These notes report only estimates from a machine-learned model of what the named methods would give, not calculations or measurements. Some random noise has been added.

Density functional theory with ML-HSE06 puts the binding energy (positive if they attract) (between neutral defects) for As on O's site next to N on O's site in rhombohedral LaAlO3 (R-3c) at 1.1 eV.
ML-HSE06 | a substitutional Nb dopant neighboring a substitutional Sn dopant in cubic diamond (carbon) | binding energy (positive if they attract) (between neutral defects) | -0.3 eV
For the Al-Fe pair (Al_i–Fe_W) in tungstenite (WS2) (P63/mmc, hexagonal), the ML-HSE06 binding energy (positive if they attract) (between neutral defects) is 1.9 eV.
The ML-HSE06 functional places the binding energy Eb for neutral defects (positive = bound) for As on Si's site next to interstitial F in 4H-SiC (P63mc) at 3.1 eV.
The ML-HSE06 prediction for the binding energy (positive if they attract) (between neutral defects) of a Ta dopant on a Ga site paired with a vanadium dopant on a Ga site in gallium antimonide-I is 0.7 eV.
